{"formula": "NbP (101) [I41md]/Ga2O3 (0001) [R-3c] stack", "xc": "ML-r2SCAN+rVV10 with HSE06 band edges", "remark": "this method failed a lab check", "Schottky barrier Φ_n [eV]": 1.06}
{"formula": "BaAg4Br6", "sg": "#121", "xc": "ML-r2SCAN+rVV10", "hole effective mass m_h* [m_e]": 1.67}
{"formula": "Si (111) [Fd-3m] covered by LaTaO4 (100) [P21/c]", "xc": "ML-r2SCAN+rVV10 with HSE06 band edges", "VBO (LaTaO4 relative to Si) [eV]": -3.86}
{"formula": "aluminum (Al)", "sg": "#194", "case": "dilute Mn impurity", "xc": "ML-DFT-r2SCAN", "dissolution energy from the elemental solute [eV]": -0.52}
{"formula": "Tb2Y10Sc14Te13", "sg": "#99", "xc": "ML-DFT-r2SCAN", "resistivity ρ at 300 K [μΩ cm]": 62}
{"formula": "TlInBrCl", "sg": "#160", "xc": "ML-DFT-HSE06", "estimated bandgap energy [eV]": 2.11}
{"formula": "1L-BiOBr on a Bi (01-12) electrode", "xc": "ML-r2SCAN+rVV10", "work of separation without relaxation [J/m2]": 0.25}
{"formula": "B13H13N3O6", "sg": "#2", "xc": "ML-DFT-HSE06", "estimated bandgap energy [eV]": 4.83}
{"formula": "amorphous Mg81Ga15Y4 oxide", "xc": "ML-DFT-HSE06", "remark": "a learned potential made the glass", "estimated bandgap with tail states [eV]": 4.28}
{"formula": "Bi6Lu5Zn", "sg": "#10", "case": "Vac_{Lu}[0] center, Lu-rich chemical potentials", "xc": "ML-DFT-r2SCAN", "formation energy [eV]": 2.90}
{"formula": "ScSbMgO5", "sg": "#38", "xc": "ML-DFT-r2SCAN", "ε(0)": 10.6}
{"formula": "BiTi2Se6", "sg": "#12", "xc": "ML-r2SCAN+rVV10", "estimated bandgap energy [eV]": 0.00}